# A fitted model's guesses for real and hypothetical materials (not calculations)

[ML-r2SCAN with HSE06 band edges] MgWO4 (magnesium tungstate) in C2/m, #12, N atom occupying an O lattice site (N_{O}) (remark: further charges may be stable): (0/-1) charge transition level above the VBM = 2.1 eV
[ML-r2SCAN with HSE06 band edges] Sr(SCN)2 (strontium thiocyanate) in C2/c, #15, O atom occupying a N lattice site (O_{N}) (remark: further charges may be stable): (0/-1) charge transition level above the VBM = 3.3 eV
[ML-r2SCAN with HSE06 band edges] Co2Si2As9P17 in C2, P vacancy (remark: further charges may be stable): (0/-1) charge transition level above the VBM = 0.6 eV
[ML-r2SCAN+rVV10 with HSE06 band edges] Cd3S2Se in Fdd2, #43, Sb atom occupying a Se lattice site (Sb_{Se}) (remark: further charges may be stable): (0/-1) charge transition level above the VBM = 1.1 eV
[ML-DD-RSH-CAM] Na2O6PaU in P21/c, #14, Cl atom occupying an O lattice site (Cl_{O}) (remark: further charges may be stable): (0/-1) charge transition level above the VBM = 4.2 eV
[ML-r2SCAN with HSE06 band edges] Ba4Nb2O9 in P63/m, #176, Ni atom occupying a Nb lattice site (Ni_{Nb}) (remark: further charges may be stable): (0/-1) charge transition level above the VBM = 1.5 eV
[ML-HSE06] Sr2YTaTeO8 in P-1, W on Ta's site (remark: further charges may be stable): (0/-1) charge transition level above the VBM = 3.3 eV
[ML-r2SCAN with HSE06 band edges] Cu2MgGeSe2S2 in Fmm2, Ce on Ge's site (remark: further charges may be stable): (0/-1) charge transition level above the VBM = 1.1 eV
[ML-r2SCAN with HSE06 band edges] BaO6TaV in P3, #143, Ba-site vacancy (v_{Ba}) (remark: further charges may be stable): (0/-1) charge transition level above the VBM = 1.1 eV
[ML-r2SCAN with HSE06 band edges] Li3NO3Se in R3c, #161, O interstitial (O_{i}) (remark: further charges may be stable): (0/-1) charge transition level above the VBM = 3.3 eV
[ML-HSE06] Ag2W2O7 in P-1, N on O's site (remark: further charges may be stable): (0/-1) charge transition level above the VBM = 0.8 eV
[ML-HSE06] ordered BaSe0.8S0.2 in Immm, #71, Sb atom occupying a Se lattice site (Sb_{Se}) (remark: further charges may be stable): (0/-1) charge transition level above the VBM = 1.5 eV
[ML-r2SCAN with HSE06 band edges] ordered In0.5Al0.5N in Pmc21, #26, Mg atom occupying an Al lattice site (Mg_{Al}) (remark: further charges may be stable): (0/-1) charge transition level above the VBM = 0.4 eV
[ML-HSE06] Bi6MgO15P2 in C2, #5, N atom occupying an O lattice site (N_{O}) (remark: further charges may be stable): (0/-1) charge transition level above the VBM = 1.4 eV
[ML-HSE06] ordered Ga0.25Al0.75N in Pm, #6, Ga-site vacancy (V_{Ga}) (remark: further charges may be stable): (0/-1) charge transition level above the VBM = 1.9 eV
[ML-r2SCAN+rVV10 with HSE06 band edges] Cd9Ga4Te11 in Pccm, #49, Mo atom occupying a Te lattice site (Mo_{Te}) (remark: further charges may be stable): (0/-1) charge transition level above the VBM = 0.3 eV
[ML-HSE06] Ag2ZnSnTe4 in I-4, Al on Sn's site (remark: further charges may be stable): (0/-1) charge transition level above the VBM = 0.0 eV
[ML-HSE06] Ca4P6N12O in I-43m, O vacancy (remark: further charges may be stable): (0/-1) charge transition level above the VBM = 4.9 eV
[ML-HSE06] As2CaMg2 in P-3m1, #164, Ca-site vacancy (V_{Ca}) (remark: further charges may be stable): (0/-1) charge transition level above the VBM = 0.0 eV
[ML-r2SCAN with HSE06 band edges] Mg4N12OP6 in I-43m, #217, N-on-O antisite defect (N_{O}) (remark: further charges may be stable): (0/-1) charge transition level above the VBM = 1.4 eV
[ML-HSE06] Al4BaS7 in Pmn21, #31, Al-on-Ba antisite defect (Al_{Ba}) (remark: further charges may be stable): (0/-1) charge transition level above the VBM = 2.6 eV
[ML-HSE06] TlPF6 in Pa-3, F vacancy (remark: further charges may be stable): (0/-1) charge transition level above the VBM = 4.4 eV
[ML-HSE06] fluorite calcium fluoride, O atom occupying a F lattice site (O_{F}) (remark: further charges may be stable): (0/-1) charge transition level above the VBM = 4.3 eV
[ML-r2SCAN with HSE06 band edges] Al2HgSeTe5 in I-42m, #121, Te-on-Hg antisite defect (Te_{Hg}) (remark: further charges may be stable): (0/-1) charge transition level above the VBM = 1.1 eV
[ML-DD-RSH-CAM] Ca2GeO4 in Pnma, Gd on Ca's site (remark: further charges may be stable; 4f levels left out): (0/-1) charge transition level above the VBM = 7.0 eV
[ML-r2SCAN with HSE06 band edges] CdS (cadmium sulfide) in P63mc, #186, Cd-on-S antisite defect (Cd_{S}) (remark: further charges may be stable): (0/-1) charge transition level above the VBM = 2.4 eV
[ML-HSE06] Bi3O9SbTi in P21, #4, Sb-on-O antisite defect (Sb_{O}) (remark: further charges may be stable): (0/-1) charge transition level above the VBM = 2.7 eV
[ML-HSE06] FO2RaSb in Cmcm, #63, F-site vacancy (V_{F}) (remark: further charges may be stable): (0/-1) charge transition level above the VBM = 3.8 eV
[ML-HSE06] ordered Ga0.875Al0.125As in F-43m, #216, C atom occupying an As lattice site (C_{As}) (remark: further charges may be stable): (0/-1) charge transition level above the VBM = 0.0 eV
[ML-HSE06] In2MgO5Sr in Pnnm, #58, Mg-on-In antisite defect (Mg_{In}) (remark: further charges may be stable): (0/-1) charge transition level above the VBM = 0.6 eV
[ML-HSE06] LaOF (lanthanum oxyfluoride) in P4/nmm, #129, Mg atom occupying a La lattice site (Mg_{La}) (remark: further charges may be stable): (0/-1) charge transition level above the VBM = 0.8 eV
[ML-r2SCAN with HSE06 band edges] ScAlN2 in Pmc21, Zn on Sc's site (remark: further charges may be stable): (0/-1) charge transition level above the VBM = 0.8 eV